At the ML-r²SCAN shifted to the HSE06 gap level, K3TaSn2O6 (P-3m1, trigonal) shows an absorption coefficient at 589 nm from direct transitions of 0.0 per μm. At the ML-r²SCAN+U shifted to the HSE06 gap level, BaMoF7 (P21/m) shows an absorption coefficient at 589 nm from direct transitions of 0.0 per μm. According to ML-r²SCAN shifted to the HSE06 gap, Na2NbSe3 (P-1, triclinic) has an absorption coefficient at 589 nm from direct transitions of 11.9 per μm. According to ML-r²SCAN+U shifted to the HSE06 gap, Co5TeAs4PbO20 (P21/c, monoclinic) has an absorption coefficient at 589 nm from direct transitions of 0.8 per μm. According to ML-r²SCAN+rVV10 shifted to the HSE06 gap, Sr3OSe2 (Immm, orthorhombic) has an absorption coefficient at 589 nm from direct transitions of 0.0 per μm. At the ML-r²SCAN+rVV10 shifted to the HSE06 gap level, C18H14I2B2Pd (C2/c, monoclinic) shows an absorption coefficient at 589 nm from direct transitions of 0.0 per μm. According to ML-r²SCAN shifted to the HSE06 gap, Nd2ZnO4 (C2/m, monoclinic) has an absorption coefficient at 589 nm from direct transitions of 0.0 per μm. According to ML-r²SCAN shifted to the HSE06 gap, YKZnF6 (C2/c, monoclinic) has an absorption coefficient at 589 nm from direct transitions of 0.0 per μm. At the ML-r²SCAN shifted to the HSE06 gap level, Ag2ZnSiS4 (I-42m, tetragonal) shows an absorption coefficient at 589 nm from direct transitions of 0.0 per μm. According to ML-r²SCAN shifted to the HSE06 gap, NaLiSi4C2S2O19 (P-1) has an absorption coefficient at 589 nm from direct transitions of 0.0 per μm. At the ML-r²SCAN shifted to the HSE06 gap level, BaRuTeO6 (P312, trigonal) shows an absorption coefficient at 589 nm from direct transitions of 1.2 per μm. According to ML-r²SCAN+rVV10 shifted to the HSE06 gap, Cs3CeSc3S8 (R-3m, rhombohedral) has an absorption coefficient at 589 nm from direct transitions of 0.0 per μm. At the ML-r²SCAN shifted to the HSE06 gap+SOC level, NaBiTeSe (R3m) shows an absorption coefficient at 589 nm from direct transitions of 30.5 per μm. At the ML-r²SCAN shifted to the HSE06 gap level, Sr2Ta2O7 (strontium pyrotantalate) (Cmcm, orthorhombic) shows an absorption coefficient at 589 nm from direct transitions of 0.0 per μm. According to ML-r²SCAN shifted to the HSE06 gap, Sr2ZnSiS5 (Cc) has an absorption coefficient at 589 nm from direct transitions of 0.0 per μm. At the ML-r²SCAN+U shifted to the HSE06 gap level, La2NiGaO6 (C2/m, monoclinic) shows an absorption coefficient at 589 nm from direct transitions of 0.0 per μm. At the ML-r²SCAN+rVV10 shifted to the HSE06 gap level, CaAgSeI (R-3m, rhombohedral) shows an absorption coefficient at 589 nm from direct transitions of 0.0 per μm. At the ML-r²SCAN shifted to the HSE06 gap level, SrTh10RuO19 (C2, monoclinic) shows an absorption coefficient at 589 nm from direct transitions of 0.0 per μm. According to ML-r²SCAN+U shifted to the HSE06 gap, HgIn6SO12 (P2/c, monoclinic) has an absorption coefficient at 589 nm from direct transitions of 0.0 per μm. At the ML-r²SCAN+rVV10 shifted to the HSE06 gap level, CsSmSe2 (R-3m, rhombohedral) shows an absorption coefficient at 589 nm from direct transitions of 0.0 per μm. At the ML-r²SCAN shifted to the HSE06 gap level, Sr2B2O5 (P-1) shows an absorption coefficient at 589 nm from direct transitions of 0.0 per μm. According to ML-r²SCAN shifted to the HSE06 gap, Ag2Al2TiS6 (P-31m) has an absorption coefficient at 589 nm from direct transitions of 21.7 per μm. At the ML-r²SCAN+U+rVV10 shifted to the HSE06 gap level, MgVCl4 (P2/m, monoclinic) shows an absorption coefficient at 589 nm from direct transitions of 0.0 per μm. According to ML-r²SCAN shifted to the HSE06 gap, CsRh(SO4)2 (P-3, trigonal) has an absorption coefficient at 589 nm from direct transitions of 0.0 per μm.